Approximate values: calculated results with some random noise added.

For a system consisting of the Ti_Si-B_Si associate in beta-Si3N4, the approximate PBE0 (-/2-) charge transition level above the VBM is about 4.2 eV.
System: the La_Zr-C_O associate in ordered Hf0.5Zr0.5O2 (Pc, modeled as an ordered alloy); functional: approximate DFT-HSE06; (-/3-) charge transition level above the VBM: about 4.22 eV.
Applied to the V_O-Sc_Zr associate in monoclinic ZrO2, approximate DFT-r2SCAN gives the (2+/+) charge transition level above the VBM as -0.12 eV.
Property: (-/2-) charge transition level above the VBM; system: the Li_Mg-Li_Mg associate in MgO; approximate DFT-r2SCAN value: 0.15 eV.
In this work, the (+/0) charge transition level above the VBM for the H_i-Al_Si associate in zircon-type ZrSiO4 at the approximate PBE0 level is about 0.7 eV.
The approximate PBE0 number for the (+/0) charge transition level above the VBM of the P_Si-N_O associate in zircon (ZrSiO4) is 2.34 eV.
The value we adopt for the approximate DFT-HSE06 (2+/+) charge transition level above the VBM of C on O's site next to N on O's site in monoclinic HfO2 (P21/c) (remark: a level of C_O–N_O may be missing) is 2.99 eV.
The (+/0) charge transition level above the VBM that approximate DFT-HSE06 assigns to the Sc_Ga-Ca_Ga associate in GaN is 0.58 eV.
Checked the approximate DFT-HSE06 (+/-) charge transition level above the VBM for the H_i-Mg_Zr associate in monoclinic ZrO2 (remark: the host may rearrange around Mg_Zr–H_i(+1)) and got 1.27 eV.
Within approximate PBE0, the (0/2-) charge transition level above the VBM for the Mg_Al-Cl_O associate in alpha-Al2O3 (R-3c) (remark: Cl_O–Mg_Al(-2) has rearranged away from the named sites; the host may rearrange around Cl_O–Mg_Al(-2); at or just beyond a band edge in HSE06) comes to about 8.46 eV.
